Values estimated by a neural network for known or invented materials (not simulated directly)

We ran ML-PBEsol with spin–orbit coupling on cubic ScMn4Ta [F-43m, no. 216] and found that its electron-phonon resistivity at 300 K is 96 μΩ-cm.

We ran ML-r²SCAN on amorphous SiO2/HfO2 with a mixed-oxide dipole layer (75% Sn, 25% Ho) (remark: a learned potential made the glass; this method failed a lab check; the HfO2 is largely crystalline) and found that its Vth change is -0.09 V.

When amorphous La44Si42Al14 oxide is calculated with ML-r²SCAN with HSE06's shift (remark: a learned potential made the glass; this method failed a lab check), the estimated Tauc gap energy E_T is 6.3 eV.

We ran ML-r²SCAN+rVV10 on Bi2Te3 monolayer in contact with Bi(0001) and found that its unrelaxed W_sep is 0.3 J/m^2.

We ran ML-r²SCAN+rVV10 on Pb(111) on Li3PO4(010) (lithiophosphate structure) (remark: this method failed a lab check) and found that its interfacial work of separation is 0.3 J/m^2.

We ran ML-r²SCAN+rVV10 on I4/mmm Ba4As2O(101) on P4/nmm BaHfN2(001) (remark: this method failed a lab check) and found that its interfacial work of separation is 0.8 J/m^2.

We ran ML-r²SCAN+rVV10 on monoclinic CdPO2S [C2/m, no. 12] and found that its hole effective mass m_p* is 1.1 mₑ.

When tantalum phosphorus gallium oxide glass (Ta0.46P0.4Ga0.14O2.36) is calculated with ML-r²SCAN (remark: a learned potential made the glass), the zero-frequency dielectric constant is 10.

When a (11-21)-oriented trigonal Hf2Tl2N surface [P-3m1, no. 164] is calculated with ML-r²SCAN, the specific surface energy is 0.9 J/m^2.

When a neutral Ag vacancy in LaAg35 [P63/mmc] (Ag-rich) is calculated with ML-r²SCAN, the defect formation energy is 0.5 eV.

When Sb-Ge-As glass (19 at.% Ge and 9 at.% As, balance Sb) is calculated with ML-r²SCAN+D3 (remark: a learned potential made the glass), the energy of formation (E_form) is 0.0 eV per atom.

When a substitutional N impurity at the O site (N_O) in monoclinic Ca2PtSnO6 [P2_1/c, no. 14] is calculated with ML-r²SCAN with HSE06 band edges (remark: further charges may be stable), the E(0/−) - E_VBM is 1.9 eV.

We ran ML-HSEsol on orthorhombic sodium ditelluride [Pbam, no. 55] and found that its optical permittivity ε_opt is 7.3.

When a (01-11)-oriented trigonal ordered Cs1.5K0.5PoO3 surface [P-3m1, no. 164] is calculated with ML-r²SCAN+rVV10, the ionization energy is 4.2 eV.

We ran ML-r²SCAN on a single scandium impurity atom in face-centered cubic tantalum and found that its solution enthalpy referenced to the pure solute element is 0.8 eV.

We ran ML-HSE06 with spin–orbit coupling on GaSb/In0.75Al0.25P on In0.75Al0.25As(001) (remark: this method failed a lab check) and found that its valence band step from In0.75Al0.25P to GaSb is 1.1 eV.

We ran ML-r²SCAN on a (10-11)-oriented rhombohedral ScPt4Mn2 surface [R-3m, no. 166] and found that its specific surface energy is 1.7 J/m^2.

When Ag3IrBr7 [Cm] is calculated with ML-HSE, the estimated E_gap is 0.0 eV.

We ran ML-r²SCAN on triclinic Cu2ZrO3 [P1, no. 1] and found that its conduction-band effective mass is 0.9 mₑ.

When tetragonal Hf2TaSb3 [P-4m2, no. 115] is calculated with ML-r²SCAN, the electron-phonon resistivity at 300 K is 46 μΩ-cm.

When P21/m MoTe2(001) on Pmn21 AgCd2GaS4(100) is calculated with ML-r²SCAN+rVV10 with HSE06 band edges (remark: this method failed a lab check), the Schottky barrier Φ_n is 0.7 eV.

When Be in contact with β-Ga2O3(001) is calculated with ML-r²SCAN, the specific interface energy γ_i is -2.8 J/m^2.

We ran ML-r²SCAN+rVV10 on monoclinic (H5O2)(BF4) [P2_1/c, no. 14] and found that its conduction-band effective mass is 0.6 mₑ.

We ran ML-r²SCAN on Pt2Te3 in contact with AlN(0001) and found that its specific interface energy γ_i is 2.0 J/m^2.

When monoclinic Ca5Co2Sc2O12 [C2, no. 5] is calculated with ML-r²SCAN+U, the conduction-band effective mass is 19 mₑ.

We ran ML-r²SCAN+rVV10 on monolayer BiOI on ZrSiTe and found that its unrelaxed W_sep is 0.2 J/m^2.

We ran ML-r²SCAN on monoclinic Ca4YZrSc7O18 [Pc, no. 7] and found that its bulk modulus K is 161 GPa.

We ran ML-r²SCAN with HSE06 band edges on a substitutional N impurity at the O site (N_O) in orthorhombic Al3BO6 [Pnma, no. 62] (remark: further charges may be stable) and found that its E(0/−) - E_VBM is 2.8 eV.

We ran ML-r²SCAN on amorphous SiO2/HfO2 with a mixed-oxide dipole layer (50% Ag, 50% Pm) (remark: a learned potential made the glass; this method failed a lab check; the HfO2 is largely crystalline) and found that its Vth change is -0.86 V.

When Mo2C in contact with H-terminated diamond(100) is calculated with ML-r²SCAN with HSE06 band edges (remark: this method failed a lab check), the Schottky barrier Φ_n is 4.8 eV.

When tetragonal ThPd8 [I4/mmm, no. 139] is calculated with ML-r²SCAN, the ΔE_f is -0.5 eV per atom.

When a (100)-oriented orthorhombic Ti5Rh5Ge6 surface [Amm2, no. 38] is calculated with ML-RPBE, the OH adsorption energy using the revised PBE functional of Hammer, Hansen and Nørskov is -1.4 eV.